ML-r²SCAN predicts that Al3In4Ag6Au3 (space group Pmmm) has an interband ε_2 at 2 eV of 17.1. ML-r²SCAN predicts that Ta15Ti2SnRuW (space group Amm2) has an interband ε_2 at 2 eV of 22.4. ML-r²SCAN gives BaCaAgGe (space group F-43m) an interband ε_2 at 2 eV of 17.0. ML-r2SCAN+rVV10 predicts that Zn6Ir4Pd5S21 (space group C2/m) has an interband ε_2 at 2 eV of 9.7.